Surrogate-model predictions

zinc-blende InP, -2 state of interstitially diffusing C; estimated HSE06; migration energy: 1.3 eV